Estimates for ideal, clean interfaces

surrogate r2SCAN+rVV10 predicts that Cd(0001) grown on ZrC(100) has a work of separation of 1.43 J/m². surrogate r2SCAN+rVV10 predicts that YFeO3(100) grown on CsAuCl3(112) has a work of separation of 0.67 J/m². surrogate r2SCAN+rVV10 predicts that Pd(111) bonded to TaN-terminated ε-Fe2N-type Ta2N(−12−11) (remark: this method has passed no lab check, and failed one on pairs that react) has a work of separation of 4.57 J/m². surrogate r2SCAN+rVV10 predicts that Pm-3m YB6(110) on I4/mmm Gd2BiO2(103) has a work of separation of 1.97 J/m².